Surrogate-model predictions

Within ML-predicted r²SCAN+rVV10, P63/mmc Zr2InN(0001) on Pm-3m PrB6(111) is found to have a work of separation of 3.55 J/m².

GdSb (100)/TaB (010) was studied in ML-predicted r²SCAN+rVV10, where its work of separation equals 2.94 J/m².

Within ML-predicted r²SCAN+rVV10, NbP (001)/Nb3Ge (100) is found to have a work of separation of 4.36 J/m².

Within ML-predicted r²SCAN+rVV10, I41md TaP(101) on R-3m Sr2NI(10-14) (remark: this method failed a lab check: work of separation) is found to have a work of separation of 1 J/m².